Estimates for ideal, clean interfaces

{"formula": "Ti(0001) on a rutile-structured SiO₂(110) substrate", "xc": "estimated r²SCAN+rVV10", "remark": "this method failed a lab check: a work of adhesion's change between two substrates", "work of separation [J/m²]": 2.5}
{"formula": "LaInO₃(100) [Pnma] deposited on InS(100) [Pnnm]", "xc": "estimated r²SCAN+rVV10", "work of separation [J/m²]": 0.68}
{"formula": "PdSb₂(110) [Pa3̄] deposited on YH₂(111) [Fm3̄m]", "xc": "estimated r²SCAN+rVV10", "work of separation [J/m²]": 1.63}
{"formula": "ZrSiS(001) [P4/nmm] deposited on WN(101̄2) [P6̄m2]", "xc": "estimated r²SCAN+rVV10", "work of separation [J/m²]": 2.11}
{"formula": "MoN(112̄0) [P6₃mc] deposited on Ti₂O₃(011̄2) [R3̄c]", "xc": "estimated r²SCAN+rVV10", "work of separation [J/m²]": 3.24}
{"formula": "P6/mmm YSi2(10-10) on R-3 Pd20Te7(01-12)", "xc": "estimated r²SCAN+rVV10", "work of separation [J/m²]": 2.9}
{"formula": "Ta₂Se(001) [P4/nmm] deposited on Co₂Si(100) [Pnma]", "xc": "estimated r²SCAN+rVV10", "work of separation [J/m²]": 1.84}
{"formula": "Zr₅Ge₃(101̄0) [P6₃/mcm] deposited on TaB(010) [Cmcm]", "xc": "estimated r²SCAN+rVV10", "work of separation [J/m²]": 4.65}
{"formula": "Nb₂C(100) [Pnma] deposited on K₂HgO₂(001) [I4/mmm]", "xc": "estimated r²SCAN+rVV10", "remark": "this method failed a lab check: work of separation", "work of separation [J/m²]": 2.61}
{"formula": "Pm-3m ScAl3(110) on R32 Ni3Se2(01-12)", "xc": "estimated r²SCAN+rVV10", "work of separation [J/m²]": 1.91}
{"formula": "BaCu₂O₂(001) [I4₁/amd] deposited on LiH(100) [Fm3̄m]", "xc": "estimated r²SCAN+rVV10", "work of separation [J/m²]": 0.94}
{"formula": "TaN(112̄0) [P6̄m2] deposited on LaS(100) [Fm3̄m]", "xc": "estimated r²SCAN+rVV10", "work of separation [J/m²]": 2.16}